Approximate values: calculated results with some random noise added.

Within approximate DFT-r2SCAN, the interfacial segregation energy relative to bulk Si0.5Ge0.5 for P_Ge or P_Si at the Si0.5Ge0.5/Si(111) interface (0.65×10¹⁴ atoms/cm²) (remark: the alloy is an ordered stand-in) comes to about 0.0 eV.
What does approximate DFT-r2SCAN give for the solute-vacancy binding energy (positive = attractive) of V_W-mediated Pt_W diffusion in bcc W (Im-3m, no. 229)? about 0.8 eV.
Method: approximate DFT-r2SCAN; property: migration barrier ΔEm in all three dimensions (upper limit); structure: diffusion of interstitial lithium in α-quartz SiO2 (P3221, no. 154, charge state +1); value: about 1.2 eV.
The value we adopt for the approximate r2SCAN (Ansatz, on VASP's structure) ΦBn shift of arsenic incorporated in the film on the silicon site surrounded by 5 titanium and 3 silicon atoms (site 7) in sample 11 of silicon contacted with amorphous Ti0.50Si0.50 is about 0.05 eV.
The value we adopt for the approximate dielectric-dependent hybrid with spin–orbit coupling conduction band offset (Sr0.5Pb0.5ZrO3 relative to La0.5Bi0.5LuO3) of the LaxBi1−xLuO3 (x = 0.5)–SrxPb1−xZrO3 (x = 0.5) heterointerface (substrate: La0.5Bi0.5LuO3(001)) (remark: this method failed a lab check: barrier for electrons) is 0.7 eV.
The predicted ΦBn shift for As in a void of the film (site 1, with 1 Ti, 3 Ge and 4 Si as neighbours) at a contact of amorphous Ti0.50(Si,Ge)0.50 on Si0.5Ge0.5, sample 14, using approximate HSE06 with spin–orbit coupling, is about 0.20 eV.
With exchange and correlation described by approximate DFT-r2SCAN, the interfacial segregation energy relative to bulk In0.25Ga0.75N for interfacial N-site Se in the In0.25Ga0.75N/GaN(0001) heterostructure (0.95×10¹⁴ atoms/cm²) is -0.10 eV.
When a carbon–phosphorus defect pair (C_i–P_C) in C (Fd-3m, no. 227) (remark: P_C–C_i(0) is lower with its parts further apart) is treated with approximate DFT-HSE06, the complex binding energy (neutral pair from neutral constituents, isolated defects minus complex) is about 3.35 eV.
In the case of a fluorine–fluorine defect pair (F_O–F_O) in zircon-type ZrSiO4, the complex binding energy (p-type limit, EF = Ev, isolated defects minus complex) from approximate DFT-HSE06 is -0.1 eV.
The approximate DFT-r2SCAN lowest energy found at a separation of 4.54 Å relative to the nearest-neighbor pair (charge state +1) for a zirconium–niobium defect pair (Zr_Hf–Nb_Hf) in monoclinic HfO2 (P21/c, no. 14) is 0.0 eV.
